(310)-oriented cubic titanium molybdenum nitride Ti₇MoN₈ surface [P4̄3m, No. 215] by ML-RPBE → adsorption energy of H by RPBE -0.62 eV
neodymium monotelluride (100) deposited on zinc monoantimonide (010) by ML-r2SCAN+rVV10 with HSE06 band edges (remark: this method failed a lab check; 4f levels left out) → electron barrier 0.38 eV